Every entry in this file is a machine-learned estimate of what the listed functional would return, not a calculated or measured result. Some random noise has been added.

Modelling the Znᵢ–Te(O) pair in α-quartz germanium dioxide (P3₁21, No. 152) with ML-HSE06, one finds that the pair binding energy (isolated defects minus complex) for neutral pair from neutral constituents is -0.2 eV.
Evaluating the binding energy (positive if they attract) (between neutral defects) for the (Re_Si–Co_i) defect complex in Si with ML-HSE06 gives 1.5 eV.
Result for a substitutional Au impurity next to a substitutional Br impurity (Au_Ge–Br_Ge) in α-Ge, ML-HSE06 level, binding energy (positive if they attract) (between neutral defects): 1.5 eV.
Our ML-r2SCAN estimate of the segregation energy (final minus initial energy as the dopant leaves the semiconductor interior for the best interface site) for Mg occupying one Ge site at the boundary between Ge (110) and a film of ZrGe2 (C49) (remark: an idealized interface) is -1.75 eV.
For the minimum segregation energy (interface minus semiconductor interior, at the most favourable site) of Se at a site normally held by Si at an interface site in the Y/Si (110) stack (remark: an idealized interface), ML-r2SCAN yields -3.08 eV.
If you need the dopant segregation energy (best interface site relative to the semiconductor interior, negative if the interface is preferred) for Mg at a site normally held by Si where Nb3Ga meets Si (111) (remark: an idealized interface), ML-r2SCAN gives -3.3 eV.
Our ML-r2SCAN estimate of the best-site segregation energy for one C atom in place of a host Si atom at the Si (001) face beneath a layer of HfN (remark: an idealized interface) is -0.3 eV.
For a substitutional Zn atom at the interface of ScAs on Ge (111) (remark: an idealized interface), we find the ML-r2SCAN segregation energy per dopant atom to be -0.6 eV.
As for the Cu (001)/TiO2-terminated BaTiO3 (001) (cubic perovskite structure) stack with 0.31 ML of Mg between the layers (remark: this method failed a lab check: a work of adhesion's change between two substrates), the relaxed separation energy per unit area with ML-r2SCAN+rVV10 comes out at 1.9 J m-2.
The binding energy (positive if they attract) (between neutral defects) that ML-HSE06 assigns to Be on W's site next to Te on S's site in 2H-WS2 (P63/mmc) is 0.9 eV.
Note on a Cl–Pd defect pair (Cl_i–Pd_i) in diamond-cubic Ge: binding energy Eb (> 0 is attractive) for neutral defects with ML-HSE06 is 0.8 eV.
